formula	theory	remark	hole barrier from the first layer into the second [eV]
β-Al0.5In0.25Ga1.25O3/β-AlIn0.5Ga0.5O3 on β-Al1.5Ga0.5O3(001)	an ML model of a dielectric-dependent hybrid + spin-orbit coupling	this method failed a lab check	-0.02